| Formula | Symmetry | Method | Remark | Result |
|---|---|---|---|---|
| amorphous Zr0.42Hf0.29Si0.29O2 | - | ML-r2SCAN with HSE06's shift | a learned potential made the glass; this method failed a lab check | predicted Tauc gap 5.4 eV |
| Na2NiPdAl4Ge2(001) slab | P4/nmm | ML-DFT (r2SCAN) | - | surface energy 0.2 J/m² |